Estimated by a model fitted to DFT

garnet Y3Al5O12, Bi interstitial in charge state +3 | estimated HSE06 | migration barrier: 1.23 eV
InGaAs2, diffusing Re interstitials, q = +2, ordered zinc-blende | ML-HSE06 | migration enthalpy: 1.04 eV
MgO (Fm-3m), Lu migration by the vacancy mechanism, rock-salt, on Mg's site, paired with a vacancy of Mg, charge -1 | surrogate r2SCAN | migration barrier: 3.1 eV
θ-Al2O3, +4 state of C_int | ML-estimated r2SCAN | migration barrier: 1.77 eV
Ir (Fm-3m), vacancy-mediated In diffusion, fcc, on Ir's site, paired with a vacancy of Ir | ML-predicted r2SCAN | migration enthalpy: 2.65 eV
HfO2 (Pca21), Be hopping via vacancies, polar orthorhombic, on Hf's site, paired with a vacancy of Hf, charge -6 | ML-predicted HSE06 | activation energy for migration: 1.94 eV
SiC (F-43m), interstitially diffusing Ni [+2], 3C | ML-r2SCAN | rate-limiting migration barrier: 2.84 eV
BeO, interstitial Fe in charge state +2, wurtzite | ML-predicted r2SCAN | long-range migration barrier: 1.8 eV